Machine-learning estimates, not calculations

We ran ML-estimated r²SCAN+rVV10 on Mo$_{2}$N(101) (I4$_{1}$/amd) grown on BaSnO$_{3}$(110) (Pm$\bar{3}$m) (remark: this method failed a lab check: work of separation) and found that its ideal work of separation (W$_{sep}$) is 2.94 J m⁻². We ran ML-estimated r²SCAN+rVV10 on Si$_{2}$CN$_{4}$(100) (Aea2) grown on Li$_{2}$CN$_{2}$(101) (I4/mmm) and found that its ideal work of separation (W$_{sep}$) is 1.43 J m⁻². When Be(10$\bar{1}$1) (P6$_{3}$/mmc) grown on TaNi$_{2}$(001) (I4/mmm) is calculated with ML-estimated r²SCAN+rVV10, the ideal work of separation (W$_{sep}$) is 4.33 J m⁻². When AlTi$_{4}$N$_{3}$(0001) (P6$_{3}$/mmc) grown on PbTi$_{3}$O$_{7}$(001) (P2$_{1}$/m) is calculated with ML-estimated r²SCAN+rVV10 (remark: this method failed a lab check: work of separation), the ideal work of separation (W$_{sep}$) is 3.43 J m⁻². When Nb$_{2}$GaC(0001) (P6$_{3}$/mmc) grown on IrSi(101) (Pnma) is calculated with ML-estimated r²SCAN+rVV10, the ideal work of separation (W$_{sep}$) is 4.72 J m⁻². We ran ML-estimated r²SCAN+rVV10 on P63/mcm Hf5Si3(0001) on P63/mmc CaIn2P2(0001) (remark: this method failed a lab check: work of separation) and found that its ideal work of separation (W$_{sep}$) is 2.62 J m⁻². We ran ML-estimated r²SCAN+rVV10 on La$_{2}$Zr$_{2}$O$_{7}$(110) (Fd$\bar{3}$m) grown on CuAlS$_{2}$(110) (I$\bar{4}$2d) and found that its ideal work of separation (W$_{sep}$) is 0.99 J m⁻². We ran ML-estimated r²SCAN+rVV10 on YGe(111) (Cmcm) grown on AgCuS(010) (Cmcm) (remark: this method failed a lab check: work of separation) and found that its ideal work of separation (W$_{sep}$) is 1.63 J m⁻². When Cmcm CaTi2O4(010) on Pmn21 Cu2ZnSiS4(110) is calculated with ML-estimated r²SCAN+rVV10 (remark: this method failed a lab check: work of separation), the ideal work of separation (W$_{sep}$) is 1.31 J m⁻². When I4/mcm W2B(211) on Fm-3m PbS(100) is calculated with ML-estimated r²SCAN+rVV10 (remark: this method failed a lab check: work of separation), the ideal work of separation (W$_{sep}$) is 2.37 J m⁻². We ran ML-estimated r²SCAN+rVV10 on Fe(110) deposited on CaMoO$_{4}$(001) (remark: this method failed a lab check: a work of adhesion's change between two substrates) and found that its separation work is 1.48 J m⁻². When NbRu(111) (P4/mmm) grown on ZrRh$_{3}$(110) (Pm$\bar{3}$m) is calculated with ML-estimated r²SCAN+rVV10, the ideal work of separation (W$_{sep}$) is 5.69 J m⁻².